Estimated by a model fitted to DFT

Crystal, Case, Method, Binding energy (positive if they attract) (between neutral defects) [eV]
4H-silicon carbide, pair made of a S-on-C substitution and an As-on-C substitution, ML-predicted hybrid DFT (HSE06), -0.01